ML estimates for materials that may not exist (not first-principles results)

According to ML-r2SCAN, Al4 Cu3 Li1 Te8 (P$\bar{4}$, tetragonal) has a shear modulus G of 23.4 GPa. At the ML-r2SCAN level, Ag2 F1 Pd1 (P$\bar{6}$m2, hexagonal) shows a shear modulus G of 28.9 GPa.